According to ML-r2SCAN, a-SiAlMgOx (Si:Al:Mg = 79:16:5) (remark: a learned potential made the glass) has a static k value of 4.4.